Approximate values from a learned model for known or invented materials

Compound; Space group; Functional; Result
Na2S (111) on InGaAs2 (100) [zincblende (110)]; -; ML-r²SCAN+rVV10 with HSE06 band edges; barrier height for electrons going from InGaAs2 to Na2S 1.9 eV
C24H22PN4O2; P-1; ML-r²SCAN+SOC; SOC-induced spin-splitting parameter α (conduction band) 0.000 eV Å
Mg4Ta2O9 (magnesium tantalum oxide); P-3c1, no. 165; ML-r²SCAN+U and HSE06; electronic polarizability volume 17 Å³ per formula unit
BaMnS3; Pnma; ML-r2SCAN meta-GGA; effective mass of electrons along the crystallographic c axis 2.2 m₀
Sn4Pt3S2 (tin platinum sulfide); C2/m, no. 12; ML-r²SCAN+rVV10; modulus of elasticity 86 GPa
CaAu4Zn2Ge; R-3m; ML-r2SCAN meta-GGA; density of electronic states at εF 0.30 per eV per atom
Ca-Ni-Pd compound CaNi5Pd2; Immm, no. 71; ML-r2SCAN meta-GGA; optical reflectivity R at 550 nm 62 %
La3Sm10Ga6As6Rh3; R3m, no. 160; ML-r2SCAN meta-GGA; density of electronic states at εF 0.43 per eV per atom
Hf-Zn-Ta compound HfZn2Ta3; P4/mmm, no. 123; ML-r2SCAN meta-GGA; maximum plasma frequency 5.0 eV
La8CTe3O3; R-3m, no. 166; ML-r²SCAN+rVV10; maximum plasma frequency 2.4 eV
RbNa2Sc2Tl2Cl6F5; P21; ML-r2SCAN meta-GGA; mdh* 4 m₀
Li17IrRu18O36; P-3m1; ML-r2SCAN meta-GGA; largest site-resolved magnetic moment 0.5 μB